A fitted model's guesses (not simulated directly):

When a-Al₀.₆₇Hf₀.₂Si₀.₁₃O₀.₆₇N₀.₆₇ is calculated with ML-r2SCAN+rVV10 (remark: a learned potential made the glass), the formation energy E_f is -2.28 eV per atom.
When a-Si₅₃Pu₃₀N₁₇ (2.934 g/cm3) is calculated with ML-r2SCAN+rVV10 (remark: a learned potential made the glass), the formation energy E_f is -0.42 eV per atom.
We ran ML-r2SCAN+rVV10 on amorphous Si21S28Zr30Se21 (remark: a learned potential made the glass) and found that its formation energy E_f is -1.01 eV per atom.
When a-Co₅₄P₂₅B₂₁ is calculated with ML-r²SCAN (remark: a learned potential made the glass), the formation energy E_f is -0.17 eV per atom.
We ran ML-r²SCAN on Cu₆₄Ni₁₈P₁₈ metallic glass (remark: a learned potential made the glass) and found that its formation energy E_f is -0.07 eV per atom.
We ran ML-r²SCAN on Cu₅₈Si₂₂Hf₁₂Ta₈ metallic glass (remark: a learned potential made the glass) and found that its formation energy E_f is -0.16 eV per atom.
We ran ML-r2SCAN+rVV10 on amorphous Si88P7Sr5 oxide (remark: a learned potential made the glass) and found that its formation energy E_f is -2.94 eV per atom.
When amorphous La46Zr28Ba13Ge13 oxide is calculated with ML-r2SCAN+rVV10 (remark: a learned potential made the glass), the formation energy E_f is -3.42 eV per atom.
When a-Al₀.₈₄Si₀.₁₆O₁.₄N₀.₁₂ is calculated with ML-r2SCAN+rVV10 (remark: a learned potential made the glass), the formation energy E_f is -3.00 eV per atom.
When Cu₅₆Si₂₆W₁₈ metallic glass is calculated with ML-r²SCAN (remark: a learned potential made the glass), the formation energy E_f is 0.09 eV per atom.
When a-HfO₂-La₂O₃-Al₂O₃-Ta₂O₅ (molar ratio 55.1:20.3:18.8:5.8) is calculated with ML-r2SCAN+rVV10 (remark: a learned potential made the glass), the formation energy E_f is -3.59 eV per atom.
We ran ML-r2SCAN+rVV10 on a-N₃₇Si₆₃ (2.661 g/cm3) (remark: a learned potential made the glass) and found that its formation energy E_f is -0.55 eV per atom.
We ran ML-r2SCAN+rVV10 on a-Sb₇₁S₂₆As₃ (remark: a learned potential made the glass) and found that its formation energy E_f is 0.00 eV per atom.
We ran ML-r2SCAN+rVV10 on a-Ta₂O₅-Bi₂O₃-GeO₂ (molar ratio 33.1:24.4:42.5) (remark: a learned potential made the glass) and found that its formation energy E_f is -2.26 eV per atom.
We ran ML-r2SCAN+rVV10 on amorphous Sb18Ge6Se45Te31 (remark: a learned potential made the glass) and found that its formation energy E_f is -0.06 eV per atom.
We ran ML-r2SCAN+rVV10 on a-In₂O₃-SnO₂-GeO₂ (molar ratio 38.9:56.9:4.2) (remark: a learned potential made the glass) and found that its formation energy E_f is -1.77 eV per atom.
We ran ML-r2SCAN+rVV10 on a-Ta₂O₅-PbO-Al₂O₃ (molar ratio 31.9:55.1:13) (remark: a learned potential made the glass) and found that its formation energy E_f is -2.62 eV per atom.
When amorphous Ag69Sn19Ga12 oxide is calculated with ML-r2SCAN+rVV10 (remark: a learned potential made the glass), the formation energy E_f is -1.10 eV per atom.
When a-HfO₂-Nb₂O₅-Lu₂O₃ (molar ratio 83.7:9.3:7) is calculated with ML-r2SCAN+rVV10 (remark: a learned potential made the glass), the formation energy E_f is -3.59 eV per atom.
We ran ML-r2SCAN+rVV10 on a-Si₀.₈₈Al₀.₁₂O₁.₀₁N₀.₆₂ (remark: a learned potential made the glass) and found that its formation energy E_f is -2.16 eV per atom.
When a-C₇₂B₂₈ (2.583 g/cm3) is calculated with ML-r2SCAN+rVV10 (remark: a learned potential made the glass), the formation energy E_f is 0.49 eV per atom.
We ran ML-r2SCAN+rVV10 on amorphous Ta50Bi33Hf17 oxide (remark: a learned potential made the glass) and found that its formation energy E_f is -2.71 eV per atom.
We ran ML-r2SCAN+rVV10 on a-SiO₂-MgO (molar ratio 65:35) (remark: a learned potential made the glass) and found that its formation energy E_f is -2.97 eV per atom.
When a-Hf₀.₆Al₀.₄O₀.₉₈N₀.₅₅ is calculated with ML-r2SCAN+rVV10 (remark: a learned potential made the glass), the formation energy E_f is -2.78 eV per atom.
We ran ML-r2SCAN+rVV10 on amorphous In75Zr14Ti11 oxynitride with 50% N (remark: a learned potential made the glass) and found that its formation energy E_f is -1.41 eV per atom.
When amorphous Fe45B42Zr13 is calculated with ML-r²SCAN (remark: a learned potential made the glass), the formation energy E_f is -0.16 eV per atom.
We ran ML-r2SCAN+rVV10 on a-ZrO₂-MgO-TiO₂ (molar ratio 68:19:13) (remark: a learned potential made the glass) and found that its formation energy E_f is -3.52 eV per atom.
When Co₆₉B₂₈Ni₃ metallic glass is calculated with ML-r²SCAN (remark: a learned potential made the glass), the formation energy E_f is 0.00 eV per atom.
We ran ML-r2SCAN+rVV10 on amorphous Ge25As19Se56 (remark: a learned potential made the glass) and found that its formation energy E_f is -0.13 eV per atom.
When a-ZrO₂-SiO₂ (molar ratio 94:6) is calculated with ML-r2SCAN+rVV10 (remark: a learned potential made the glass), the formation energy E_f is -3.62 eV per atom.
When a-Sb₄₁Ge₃₃Se₂₆ is calculated with ML-r2SCAN+rVV10 (remark: a learned potential made the glass), the formation energy E_f is 0.03 eV per atom.
When a-Co₉₂Te₈ is calculated with ML-r²SCAN (remark: a learned potential made the glass), the formation energy E_f is 0.12 eV per atom.